Estimated by a model fitted to DFT

zinc-blende SiGe in F-43m, V_Ge vacancy beside Pt replacing a Ge atom, an ordered alloy / estimated HSE06 / binding energy (positive if they attract) (Fermi level at the conduction band's bottom) 0.74 eV
germanium, Fe on Ge's site next to interstitial Li / surrogate HSE06 / binding energy in the neutral charge state 0.19 eV
zinc-blende AlAs, first-neighbour pair formed by one P atom in place of a host As atom and an interstitial Ni atom / estimated HSE06 / binding energy (positive if they attract) (P_As(0) + Ni_i(0) → P_As–Ni_i(0)) 0.18 eV
zinc-blende GaAs, Al on Ga's site next to Si on Ga's site / ML-predicted HSE06 / energy released by the reaction Al_Ga(0) + Si_Ga(+1) → Al_Ga–Si_Ga(+1) -0.02 eV
sinoite (Si2N2O), Si atom at an interstitial site beside substitutional Sb on the Si sublattice / ML-predicted HSE06 / energy released by the reaction Sb_Si(-1) + Si_i(0) → Sb_Si–Si_i(-1) 2.26 eV
β-Ga2O3, single Ca atom replacing Ga in the first coordination shell of one K atom in an interstitial position / ML-HSE06 / binding energy of the neutral pair 4.02 eV
zircon, ZrSiO4, nearest-neighbor pair of tin in place of one zirconium atom and arsenic substituting for oxygen / ML-HSE06 / binding energy when E_F lies at the valence band's top 0.33 eV
Cu2O in Pn-3m, nearest-neighbor pair of a missing Cu atom and As replacing an O atom / surrogate HSE06 / binding energy with the Fermi level at mid-gap 1.26 eV
monoclinic HfO2, single Se atom replacing O as a nearest neighbour of the N_O substitutional defect / ML-HSE06 / neutral-state association energy 0.7 eV
wurtzite AlN, 1NN complex of substitutional Si on the N site with S at a site normally held by N / estimated HSE06 / binding energy at E_F = the conduction band's bottom 0.26 eV
low quartz (SiO2), Cr_i defect in the first coordination shell of the C_Si substitutional defect / surrogate HSE06 / charge-conserving binding energy for C_Si(0) + Cr_i(+1) → C_Si–Cr_i(+1) 1.08 eV
cubic BN, 1NN complex of substitutional Li on the B site with P substituting for N / ML-HSE06 / fixed-charge binding energy for Li_B(+1) + P_N(+2) → Li_B–P_N(+3) 5.1 eV